Estimates from a network trained on simulations for real and hypothetical materials (not simulated directly):

Formula  Space group  System  Method  Remark  Result
CsEuBrCl2  P4/mbm  -  ML-r2SCAN+rVV10  -  conduction-band density-of-states effective mass 0.4 m_e
LaP2F3  P21/m  -  ML-r2SCAN+rVV10 and r2SCAN  -  hole Fröhlich coupling constant 2.5
CaMg2 on H-terminated diamond(001)  -  -  ML-r2SCAN with HSE06 band edges  this method failed a lab check  hole Schottky barrier 1.2 eV
Ce6Mg23Ta4SiC6  Fm-3m  -  ML-r2SCAN meta-GGA  -  real permittivity ε′ at 633 nm -5
BeAg2Se2  I4/mmm  -  ML-r2SCAN meta-GGA  -  atomisation energy per atom 3.2 eV atom⁻¹
Mg5B2  I4/mcm  -  ML-r2SCAN meta-GGA  -  small-sphere absorption in water over the 700–1350 nm range 2.6 μm²/μm³
BaSrMg2Zn2P4  P21/m  -  ML-HSE06 hybrid DFT  -  estimated E_g (with SOC) 1.3 eV
chalcopyrite ZnSnSb2  -  temp. 300 K  ML-r2SCAN+rVV10  -  lattice thermal conductivity of a polycrystal with 100 nm grains 5 W m⁻¹ K⁻¹